Calculated results with some random noise added

With approximate HSE06 hybrid DFT, we obtain for the Al_Hf–F_O center in ferroelectric orthorhombic HfO2 (remark: the host may rearrange around Al_Hf–F_O(+2); the host may rearrange around Al_Hf(+1)) a binding energy for Al_Hf[+] + F_O[+] → (Al_Hf–F_O)[2+] (positive means attraction) of 0.1 eV.